All values below are estimates from a machine-learned model of what the named method would give, not calculations or measurements. Some random noise has been added.

Method: ML-predicted r²SCAN; property: segregation energy (negative when the best interface site is more stable than a site inside the semiconductor); structure: interstitial Ag at the interface between AuZn and Si(110) (remark: an idealized interface); value: about -2.7 eV.
We consider the Ga-on-Si substitution at the interface that SiGe(001) forms with Rh₂Ge (Co2Si type) (remark: an idealized interface), for which the ML-predicted r²SCAN interface segregation energy is -0.5 eV.
The energy of segregation (dopant at the optimal interface site minus dopant in the semiconductor) that ML-predicted r²SCAN assigns to interstitial C at the interface of Lu (hcp) on Si(001) (remark: an idealized interface) is about -2.3 eV.
The value we adopt for the ML-predicted r²SCAN interfacial segregation energy of the Pd₂Ge (Fe2P type)/Si(111) interface with interstitial Hf (remark: an idealized interface) is about -1.9 eV.
